Surrogate-model predictions

Q: What does ML-estimated HSE06 give for W replacing Ga next to Na replacing Ga in GaN?
A: The binding energy of the complex for (Na_Ga-W_Ga) (q = -1) formed from Na_Ga (q = -2) + W_Ga (q = +1) (> 0 is attractive) is 1.2 eV.

Task: estimate the surrogate HSE06 result for W replacing Hf next to C replacing O in monoclinic HfO2 in P2_1/c.
Answer: binding energy of the complex for (C_O-W_Hf) (q = -3) formed from C_O (q = -2) + W_Hf (q = -1) (> 0 is attractive) -0.04 eV

Task: estimate the ML-HSE06 result for Te replacing As next to Cl replacing As in GaAs.
Answer: binding energy of the complex for n-type limit, E_F = E_c (> 0 is attractive) 0.3 eV

Task: estimate the ML-estimated HSE06 result for interstitial C next to interstitial Si in diamond cubic Si in Fd-3m.
Answer: binding energy of the complex for (C_i-Si_i) (q = +1) formed from C_i (q = 0) + Si_i (q = +1) (> 0 is attractive) 3.22 eV

Task: estimate the ML-predicted HSE06 result for a substitutional Ba impurity next to a substitutional B impurity in cubic C in Fd-3m.
Answer: binding energy of the complex for (B_C-Ba_C) (q = -1) formed from B_C (q = -1) + Ba_C (q = 0) (> 0 is attractive) 1.29 eV

Q: What does surrogate HSE06 give for Al on La's site next to Nb on La's site in hexagonal La2O3 in P-3m1?
A: The binding energy of the complex for (Al_La-Nb_La) (q = 0) formed from Al_La (q = 0) + Nb_La (q = 0) (> 0 is attractive) is 0.28 eV.

Q: What does estimated HSE06 give for Na replacing Zr next to C replacing Hf in monoclinic ordered Hf0.5Zr0.5O2 in Pc (alloy in an ordered configuration)?
A: The binding energy of the complex for (C_Hf-Na_Zr) (q = -1) formed from C_Hf (q = 0) + Na_Zr (q = -1) (> 0 is attractive) is 1.6 eV.

Task: estimate the ML-estimated HSE06 result for Sn replacing Si next to Sn replacing Si in beta-Si3N4.
Answer: binding energy of the complex for (Sn_Si-Sn_Si) (q = 0) formed from Sn_Si (q = 0) + Sn_Si (q = 0) (> 0 is attractive) -0.18 eV

Task: estimate the surrogate HSE06 result for a substitutional N impurity next to a substitutional Hf impurity in Ge.
Answer: binding energy of the complex for (Hf_Ge-N_Ge) (q = +1) formed from Hf_Ge (q = 0) + N_Ge (q = +1) (> 0 is attractive) 1.06 eV

Q: What does surrogate HSE06 give for Cd on Zr's site next to Ni on Zr's site in monoclinic ZrO2 in P21/c?
A: The binding energy of the complex for neutral pair from neutral constituents (> 0 is attractive) is 0.9 eV.

Task: estimate the ML-estimated HSE06 result for a N self-interstitial next to Mn in an interstitial position in AlN.
Answer: binding energy of the complex for (Mn_i-N_i) (q = 0) formed from Mn_i (q = +1) + N_i (q = -1) (> 0 is attractive) 2.26 eV

Task: estimate the ML-HSE06 result for Pd replacing C next to Ge replacing Si in zinc-blende SiC.
Answer: binding energy of the complex for (Ge_Si-Pd_C) (q = -1) formed from Ge_Si (q = 0) + Pd_C (q = -1) (> 0 is attractive) 0.12 eV

Task: estimate the surrogate HSE06 result for Cu on Hf's site next to interstitial H in HfSiO4 in I41/amd.
Answer: binding energy of the complex for neutral pair from neutral constituents (> 0 is attractive) 6.7 eV

Q: What does surrogate HSE06 give for Y replacing In next to Sn replacing In in monoclinic ZnGaInO4 in P2/m (alloy in an ordered configuration)?
A: The binding energy of the complex for (Sn_In-Y_In) (q = +1) formed from Sn_In (q = +1) + Y_In (q = 0) (> 0 is attractive) is 0.04 eV.

Q: What does ML-estimated HSE06 give for Te replacing O next to Li replacing Mg in MgO?
A: The binding energy of the complex for p-type limit, E_F = E_v (> 0 is attractive) is 3.33 eV.

Q: What does estimated HSE06 give for Na in an interstitial position next to Si replacing N in h-BN?
A: The binding energy of the complex for (Si_N-Na_i) (q = +2) formed from Si_N (q = +1) + Na_i (q = +1) (> 0 is attractive) is -0.56 eV.

Task: estimate the ML-estimated HSE06 result for Cu in an interstitial position next to Mg replacing Cd in CdTe.
Answer: binding energy of the complex for (Mg_Cd-Cu_i) (q = +1) formed from Mg_Cd (q = 0) + Cu_i (q = +1) (> 0 is attractive) 0.09 eV

Q: What does ML-predicted HSE06 give for N in an interstitial position next to Zn replacing Al in alpha-Al2O3?
A: The binding energy of the complex for (Zn_Al-N_i) (q = +2) formed from Zn_Al (q = 0) + N_i (q = +2) (> 0 is attractive) is 1.24 eV.

Q: What does ML-HSE06 give for F in an interstitial position next to Lu replacing Si in alpha-quartz SiO2 in P3_221?
A: The binding energy of the complex for (Lu_Si-F_i) (q = -2) formed from Lu_Si (q = -1) + F_i (q = -1) (> 0 is attractive) is -0.22 eV.

Q: What does estimated HSE06 give for Ta replacing Zn next to Mn replacing Zn in ZnSe?
A: The binding energy of the complex for (Mn_Zn-Ta_Zn) (q = +1) formed from Mn_Zn (q = 0) + Ta_Zn (q = +1) (> 0 is attractive) is 0.22 eV.

Task: estimate the ML-estimated HSE06 result for Be in an interstitial position next to Se replacing O in orthorhombic Si2N2O in Cmc2_1.
Answer: binding energy of the complex for (Se_O-Be_i) (q = +2) formed from Se_O (q = 0) + Be_i (q = +2) (> 0 is attractive) 0.45 eV

Task: estimate the ML-HSE06 result for Fe in an interstitial position next to Fe in an interstitial position in 2H-WSe2.
Answer: binding energy of the complex for p-type limit, E_F = E_v (> 0 is attractive) -0.99 eV

Q: What does estimated HSE06 give for interstitial F next to interstitial Mn in anatase TiO2 in I41/amd?
A: The binding energy of the complex for (F_i-Mn_i) (q = +1) formed from F_i (q = -1) + Mn_i (q = +2) (> 0 is attractive) is 0.42 eV.

Q: What does estimated HSE06 give for C in an interstitial position next to Te replacing As in CuAu-I ordered In0.5Ga0.5As (alloy in an ordered configuration)?
A: The binding energy of the complex for E_F = E_v + E_g/2 (> 0 is attractive) is 0.21 eV.